Machine-learning estimates for possibly hypothetical materials:

Compound & Method & Remark & Electron Schottky barrier [eV] \\
\hline
cubic RhSi(110)/tetragonal HgCdTe$_2$(100) [zincblende (110)] interface & ML-r2SCAN+rVV10 with HSE06 band edges & this method failed a lab check & -0.28 \\
hexagonal Ti$_2$AlN(0001)/trigonal SrZn$_2$As$_2$(10-11) interface & ML-r2SCAN+rVV10 with HSE06 band edges & this method failed a lab check & 0.24 \\
P63/mmc VP(10-10) on Pnma LaScO3(001) & ML-r2SCAN+rVV10 with HSE06 band edges & this method failed a lab check & 2.21 \\
P63/mmc Dy(10-10) on P63/mmc Mg3BN3(10-10) & ML-r2SCAN+rVV10 with HSE06 band edges & this method failed a lab check; 4f levels left out & 0.30 \\
tetragonal TaO$_2$(110)/orthorhombic GeSe(100) interface & ML-r2SCAN+rVV10 with HSE06 band edges & this method failed a lab check & 0.46 \\
cubic TiRu(110)/cubic ZnS(100) interface, fit 2 & ML-r2SCAN+rVV10 with HSE06 band edges & this method failed a lab check & 1.53 \\
tetragonal Fe$_2$B(001)/cubic Be$_2$C(111) interface & ML-r2SCAN+rVV10 with HSE06 band edges & this method failed a lab check & 1.25 \\
P-6m2 WC(10-10) on Pa-3 CaAs2O6(100) & ML-r2SCAN+rVV10 with HSE06 band edges & this method failed a lab check & 0.71 \\
cubic LaBi(100)/orthorhombic ScAlO$_3$(100) interface & ML-r2SCAN+rVV10 with HSE06 band edges & this method failed a lab check & 2.11 \\
tetragonal MoSi$_2$(110)/rhombohedral KLaTe$_2$(10-14) interface & ML-r2SCAN+rVV10 with HSE06 band edges & this method failed a lab check & 0.72 \\
cubic TmAu(100)/tetragonal CaZnF$_4$(001) interface & ML-r2SCAN+rVV10 with HSE06 band edges & this method failed a lab check; 4f levels left out & 0.89 \\
cubic Al(100)/hexagonal InGaO$_3$(10-10) interface & ML-r2SCAN+rVV10 with HSE06 band edges & this method failed a lab check & -0.07 \\
rhombohedral Y$_2$C(0001)/orthorhombic Cu$_3$PSe$_4$(110) interface & ML-r2SCAN+rVV10 with HSE06 band edges & this method failed a lab check & 0.39 \\
cubic LaH$_2$(110)/orthorhombic P$_2$O$_5$(100) interface & ML-r2SCAN+rVV10 with HSE06 band edges & this method failed a lab check & 0.82 \\
cubic Cr(100)/rhombohedral Sr$_3$P$_2$O$_8$(0001) interface & ML-r2SCAN+rVV10 with HSE06 band edges & this method failed a lab check & 2.57 \\
hexagonal Ta$_2$GaC(0001)/cubic BaS(100) interface, fit 2 & ML-r2SCAN+rVV10 with HSE06 band edges & this method failed a lab check & 0.03 \\